These notes report only estimates from a machine-learned model of what the named methods would give, not calculations or measurements. Some random noise has been added.

We consider Zr replacing Si paired with an Ag interstitial defect in zinc-blende SiGe (ordered mixed crystal), for which the estimated HSE06 hybrid DFT binding energy (positive if they attract) (between neutral defects) is 2.0 eV.
In this work, the complex binding energy for neutral pair from neutral constituents (isolated defects minus complex) for P_Te-Ru_i in zinc-blende ZnTe at the estimated HSE06 hybrid DFT level is 2.1 eV.
With the estimated r2SCAN meta-GGA functional, the bulk-to-interface transfer energy (dopant energy at the best interface site minus that in the semiconductor) for an interstitial Pt atom at the junction of ScGa and SiGe (110) (remark: an idealized interface) works out to -2.12 eV.
The estimated r2SCAN meta-GGA work of separation for TiN (001) deposited over 13.6 atoms/nm² of H on β-YF3-structured YF₃ (010) (remark: not checked against measurements) is about 0.17 J/m^2.
At the estimated HSE06 hybrid DFT level, the defect-pair binding energy for the nearest-neighbour configuration of one Fe atom adsorbed on the sheet and an added Fe atom on top of the layer in single-layer WS₂ (remark: all defects neutral) is 2.2 eV.
When the interface between TiN (001) and Mo-terminated A15-structured Mo₃Si (110) containing H at 0.08 monolayer coverage (remark: this method has passed no lab check, and failed one on pairs that react) is treated with estimated r2SCAN+rVV10, the relaxed film-substrate work of separation is 2.6 J/m^2.
With exchange and correlation described by estimated HSE06 hybrid DFT, the binding energy for neutral pair from neutral constituents (positive if bound) for Hf incorporated on the Y sublattice paired with Sb incorporated on the O sublattice (Hf$_{\mathrm{Y}}$–Sb$_{\mathrm{O}}$) in C-type yttrium oxide is 2.8 eV.
Q: What is the estimated HSE06 hybrid DFT association energy (isolated defects minus complex) for neutral defects for a nearest-neighbor Co_i–Cu_Zr pair in zircon (ZrSiO4)? A: 6.9 eV.
The estimated HSE06 hybrid DFT result for the pair stabilization energy (energy saved by combining two neutral defects into a neutral complex) of the Nb adatom next to a vacant Te site in single-layer MoTe₂ is 1.39 eV.
As for the Nb(Ge)–Ta(Si) pair in zincblende SiGe (an ordered alloy), the pairing energy (energy released on pairing) for neutral pair from neutral constituents with estimated HSE06 hybrid DFT comes out at 2.2 eV.
Estimated HSE06 hybrid DFT | a pair made of a S dopant on a Se site and a P dopant on a Se site (S(Se)–P(Se)) in zinc-blende ZnSe | binding energy (positive if they attract) (between neutral defects) | 0.3 eV
The short answer is that the estimated HSE06 hybrid DFT binding energy (positive if they attract) (between neutral defects) for the ($\mathrm{Hf_{i}}$–$\mathrm{As_{P}}$) defect complex in 3C-gallium phosphide is 0.33 eV.
If you need the relaxed adhesion energy (work per area to split the interface, minimized over which surface keeps the impurity) for the Rh (111)/O-terminated delafossite-structured PdCoO₂ (0001) junction incorporating 8.3 S atoms per square nanometre (remark: this method has passed no lab check, and failed one on pairs that react), estimated r2SCAN+rVV10 gives about 0.4 J/m^2.
Our estimated HSE06 hybrid DFT estimate of the complex binding energy for neutral defects (energy released on pairing) for the fluorine–fluorine complex (F$_{P}$–F$_{P}$) in zincblende gallium phosphide is about 0.91 eV.
[estimated r2SCAN meta-GGA] The bulk-to-interface segregation energy for Pd at an interstitial site at the Si (001) face beneath a layer of Sc₅Sn₃ (relaxed from COD 8104090) (remark: an idealized interface) is -2.2 eV.
We consider substitutional Sb on the Si site at the junction of Be (hcp) and Si (110) (remark: an idealized interface), for which the estimated r2SCAN meta-GGA interface segregation energy is about -0.5 eV.
The estimated HSE06 hybrid DFT data give the complex binding energy (neutral pair from neutral constituents, positive means attraction) for Fe on Hf's site next to S on O's site in HfSiO4 (I41/amd) as 2.1 eV.
Entry for a nearest-neighbor B_Si–Hf_i pair in zinc-blende Si0.5Ge0.5 (compositionally ordered alloy): estimated HSE06 hybrid DFT binding energy of the complex (isolated defects minus complex) for neutral pair from neutral constituents = about 1.58 eV.
